Estimates, from a fitted model

A: Cr$_{2.25}$B$_{0.75}$Te$_4$ has an ML-estimated band-gap energy of 0.51 eV. The ML-estimated band gap of V$_{5.88}$P$_{0.12}$O$_{13}$ is 1.36 electronvolts. Per our discussion, CoSi$_2$Br$_{11}$ has an ML-estimated band gap of 2.80 eV. What's the ML-estimated fundamental gap of AgCrCs$_2$TeSe$_2$? It's 1.90 electron-volts. In addition, the ML-estimated band-gap energy of Cd$_{0.9}$Cu$_2$Zn$_{0.1}$SnTe$_4$ is 0.74 eV. NaInSe1.96S0.04 exhibits an ML-estimated band gap of 2.75 eV. As a reference point, SrH$_6$C$_2$O$_7$ (No. 2) has an ML-estimated band gap of 2.05 eV. In the case of Sr1.2Ba0.8FeAg1.86Se2S2, the room-temperature ML-estimated band-gap energy is 1.0 eV.